Machine-learning estimates, not calculations

α-aluminum oxide, Na_i-C_Al associate by ML-HSE → binding energy E_b (neutral pair from neutral constituents, energy released on pairing) 4.52 eV